Neural-network predictions for possibly hypothetical materials (not first-principles results)

When a neutral vacant O site (Va(O)) in SrTi3Mn3RuO12 (R-3) is calculated with ML-DFT-r2SCAN, the change in net magnetic moment per vacancy is 0.001 μB.

We ran ML-r2SCAN+U on a neutral vacant O site (Va(O)) in PdV3O6 (R-3) and found that its change in net magnetic moment per vacancy is 1.593 μB.

We ran ML-DFT-r2SCAN on a neutral O vacancy in Lu2MoO5 (P4/m) and found that its change in net magnetic moment per vacancy is 0.793 μB.

We ran ML-DFT-r2SCAN on a neutral vacant N site (Va(N)) in Zr8C3N (P63mc) and found that its change in net magnetic moment per vacancy is 0.000 μB.

We ran ML-DFT-PBEsol on a neutral vacant vanadium site (Va(V)) in V3MoFe2 (P4/mmm) and found that its change in net magnetic moment per vacancy is 0.154 μB.

We ran ML-DFT-PBEsol on a neutral N vacancy in NaZr2N3 (P-3m1) and found that its change in net magnetic moment per vacancy is 0.001 μB.

When a neutral vacant Mn site (Va(Mn)) in MnCr (P4/mmm) is calculated with ML-DFT-r2SCAN, the change in net magnetic moment per vacancy is 1.722 μB.

We ran ML-DFT-r2SCAN on a neutral vacant O site (Va(O)) in CaNiSnO4 (Imma) and found that its change in net magnetic moment per vacancy is 0.002 μB.

When a neutral vacant Cu site (Va(Cu)) in CuPSe2 (Pnma) is calculated with ML-DFT-r2SCAN, the change in net magnetic moment per vacancy is 0.000 μB.

We ran ML-r2SCAN+rVV10 on a neutral vacant Te site (Va(Te)) in Sr16Ge3N2Te7 (P3m1) and found that its change in net magnetic moment per vacancy is 0.003 μB.

We ran ML-r2SCAN+rVV10 on a neutral vacant S site (Va(S)) in CsKGeS3 (C2/m) and found that its change in net magnetic moment per vacancy is 0.002 μB.

We ran ML-DFT-r2SCAN on a neutral Zr vacancy in Zr6GaAl (P-6m2) and found that its change in net magnetic moment per vacancy is 0.013 μB.

We ran ML-r2SCAN+U on a neutral vacant O site (Va(O)) in layered perovskite lanthanum dititanate (P21) and found that its change in net magnetic moment per vacancy is 0.013 μB.

We ran ML-DFT-r2SCAN on a neutral vacant Ga site (Va(Ga)) in HfGa8C7 (R-3m) and found that its change in net magnetic moment per vacancy is 0.000 μB.

When a neutral vacant O site (Va(O)) in DyVGe2O8 (I41/amd) is calculated with ML-DFT-r2SCAN (remark: 4f moments left out), the change in net magnetic moment per vacancy is 0.000 μB.

When a neutral vacant Hg site (Va(Hg)) in Ta4PtHg (I422) is calculated with ML-DFT-PBEsol, the change in net magnetic moment per vacancy is -0.001 μB.

We ran ML-DFT-r2SCAN on a neutral vacant Sr site (Va(Sr)) in Sr5Sb2Te2 (Cmce) and found that its change in net magnetic moment per vacancy is 0.004 μB.

We ran ML-DFT-r2SCAN on a neutral vacant Ca site (Va(Ca)) in CaAg2 (Imma) and found that its change in net magnetic moment per vacancy is 0.003 μB.

We ran ML-r2SCAN+U on a neutral vacant O site (Va(O)) in Na6RaHf2Ti6O20 (R-3) and found that its change in net magnetic moment per vacancy is 0.011 μB.

We ran ML-DFT-r2SCAN on a neutral vacant O site (Va(O)) in ZrTeO5 (C2/c) and found that its change in net magnetic moment per vacancy is -0.001 μB.

We ran ML-r2SCAN+rVV10 on a neutral vacant Te site (Va(Te)) in KScTe2 (I4/mcm) and found that its change in net magnetic moment per vacancy is 0.005 μB.

When a neutral S vacancy in GaGeS (R-3m) is calculated with ML-r2SCAN+D4, the change in net magnetic moment per vacancy is 0.002 μB.

When a neutral vacant S site (Va(S)) in KTlS (C2/m) is calculated with ML-r2SCAN+rVV10, the change in net magnetic moment per vacancy is -0.003 μB.

When a neutral vacant vanadium site (Va(V)) in VW2O6 (P42/mnm) is calculated with ML-DFT-r2SCAN, the change in net magnetic moment per vacancy is -1.125 μB.

We ran ML-r2SCAN+rVV10 on a neutral vacant S site (Va(S)) in Ca7Cd4Sb4S5 (P-3m1) and found that its change in net magnetic moment per vacancy is -0.001 μB.

We ran ML-DFT-r2SCAN on a neutral vacant Sb site (Va(Sb)) in Sc2AlSb3 (C2/m) and found that its change in net magnetic moment per vacancy is 0.001 μB.

When a neutral vacant Cu site (Va(Cu)) in NiCu5Al4 (R-3m) is calculated with ML-DFT-r2SCAN, the change in net magnetic moment per vacancy is -0.001 μB.

When a neutral Ga vacancy in GaPtMg (Pnma) is calculated with ML-DFT-r2SCAN, the change in net magnetic moment per vacancy is 0.001 μB.

When a neutral vacant Cu site (Va(Cu)) in HfCu4Ag (Cmmm) is calculated with ML-DFT-r2SCAN, the change in net magnetic moment per vacancy is 0.001 μB.

We ran ML-DFT-r2SCAN on a neutral Al vacancy in Fe3Al2Ge4 (Cmcm) and found that its change in net magnetic moment per vacancy is 0.010 μB.

We ran ML-DFT-r2SCAN on a neutral vacant O site (Va(O)) in Cu3MoO3 (I4/mmm) and found that its change in net magnetic moment per vacancy is 0.010 μB.

We ran ML-DFT-r2SCAN on a neutral vacant Zn site (Va(Zn)) in Zn3Au4 (I4/mmm) and found that its change in net magnetic moment per vacancy is -0.001 μB.